Machine-learning estimates, not calculations

[ML-r2SCAN+rVV10] P4/nmm Ta2Se(001) on Pm-3m YbIn(110): work of separation = 0.95 J/m²
[ML-r2SCAN+rVV10] Ru (10-10)/Mo2B (211) junction: work of separation = 5.7 J/m²
[ML-r2SCAN+rVV10] Pt (110)/Ge (110) junction (remark: this method failed a lab check: work of separation): work of separation = 4.07 J/m²
[ML-r2SCAN+rVV10] Ti3Se4 (10-10)/TmIn3 (100) junction: work of separation = 1.42 J/m²
[ML-r2SCAN+rVV10] Fd-3m YIr2(100) on P-3m1 Ta2C(0001): work of separation = 5 J/m²
[ML-r2SCAN+rVV10] P63/mmc Ru2B3(10-10) on I4/mcm Hf2Si(101): work of separation = 4.66 J/m²
[ML-r2SCAN+rVV10] Bi2O2Te (101)/KLuS2 (0001) junction: work of separation = 0.71 J/m²
[ML-r2SCAN+rVV10] RuAl(110) on LiF(001) (rock salt structure) (remark: this method failed a lab check: a work of adhesion's change between two substrates): work of separation = 0.35 J/m²
[ML-r2SCAN+rVV10] Y2BiO2 (001)/ZrOS (110) junction (remark: this method failed a lab check: work of separation): work of separation = 1.8 J/m²
[ML-r2SCAN+rVV10] ScPd3 (100)/La2O2S (01-11) junction (remark: this method failed a lab check: work of separation): work of separation = 1.57 J/m²
[ML-r2SCAN+rVV10] ε-GaSe (0001)/BaO (100) junction: work of separation = 0.3 J/m²
[ML-r2SCAN+rVV10] NiSi2 (110)/CuS (0001) junction: work of separation = 1.54 J/m²
[ML-r2SCAN+rVV10] HfTe3 (001)/WC (11-20) junction: work of separation = 1.33 J/m²
[ML-r2SCAN+rVV10] YNi2 (111)/SrCuAs (0001) junction (remark: this method failed a lab check: work of separation): work of separation = 1.8 J/m²
[ML-r2SCAN+rVV10] BaNb4O6 (001)/hexagonal NbN (10-10) junction: work of separation = 2.29 J/m²
[ML-r2SCAN+rVV10] NbAs2 (10-1)/TbN (100) junction (remark: this method failed a lab check: work of separation): work of separation = 1.1 J/m²
[ML-r2SCAN+rVV10] Na (110) deposited on rock salt-type TaN (110) (remark: this method has passed no lab check, and failed one on pairs that react): work of separation = 1.78 J/m²
[ML-r2SCAN+rVV10] Zr(0001) on TaSi2(0001) (C40 structure) (remark: this method has passed no lab check, and failed one on pairs that react): work of separation = 4.39 J/m²
[ML-r2SCAN+rVV10] P-62m Pd2Ge(10-10) on P63/mmc TiSe(10-10): work of separation = 1.97 J/m²
[ML-r2SCAN+rVV10] Pm-3m FeNi3(111) on P3121 GaPO4(0001) (remark: this method failed a lab check: work of separation): work of separation = 2.09 J/m²
[ML-r2SCAN+rVV10] TaB (010)/Co2Si (001) junction: work of separation = 5.13 J/m²
[ML-r2SCAN+rVV10] CdGeAs2 (100)/LiO (0001) junction: work of separation = 0.66 J/m²
[ML-r2SCAN+rVV10] CoPt (100)/Ca2Nb2O7 (110) junction (remark: this method failed a lab check: work of separation): work of separation = 1.3 J/m²
[ML-r2SCAN+rVV10] LiGa (111)/AuSn (10-10) junction: work of separation = 1.42 J/m²